ML estimates for real and hypothetical materials.

1. Pb$_3$Fe$_2$W$_2$O$_{12}$ (Pm, No. 6): ML-r²SCAN+U distance to the next valence band of its spin 0.06 eV
2. SnNiCl$_6$ (P$\bar{1}$, No. 2): ML-r²SCAN+U distance to the next valence band of its spin 0.04 eV
3. Ba2Ni(SeO3)3 (P-1): ML-r²SCAN+U distance to the next valence band of its spin 0.02 eV
4. VO$_2$F$_5$ (P$\bar{1}$, No. 2): ML-r²SCAN+U+rVV10 distance to the next valence band of its spin 0.04 eV
5. La2CoGaO6 (P21/c): ML-r²SCAN+U distance to the next valence band of its spin 0.00 eV
6. Rb$_3$NpF$_6$ (C2/m, No. 12): ML-r²SCAN distance to the next valence band of its spin 0.02 eV
7. S$_2$H$_{10}$V$_2$F$_4$N$_2$O$_6$P$_2$ (C2/c, No. 15): ML-r²SCAN+rVV10 distance to the next valence band of its spin 0.01 eV
8. CsLiMnTe2 (I-4m2): ML-r²SCAN+rVV10 distance to the next valence band of its spin 0.07 eV
9. Cd$_3$MoSe$_2$F$_6$ (P$\bar{1}$, No. 2): ML-r²SCAN+U distance to the next valence band of its spin 0.07 eV
10. FeV(As2O7)2 (P1): ML-r²SCAN+U distance to the next valence band of its spin 0.02 eV
11. Sc2CuSbO8 (Cmmm, no. 65): ML-r²SCAN+U distance to the next valence band of its spin 0.14 eV
12. Rb2NpO2Br4 (C2/m): ML-r²SCAN+rVV10 distance to the next valence band of its spin 0.33 eV
13. CsCe$_2$CuO$_4$ (Cmcm, No. 63): ML-r²SCAN+rVV10 distance to the next valence band of its spin 0.00 eV
14. K$_2$CrBr$_4$ (C2/m, No. 12): ML-r²SCAN+U+rVV10 distance to the next valence band of its spin 0.81 eV
15. C$_{10}$H$_{15}$Cl$_2$CoO (P$\bar{1}$, No. 2): ML-r²SCAN+rVV10 distance to the next valence band of its spin 0.03 eV
16. Na$_2$PbPuBr$_8$ (P$\bar{1}$, No. 2): ML-r²SCAN+rVV10 distance to the next valence band of its spin 0.20 eV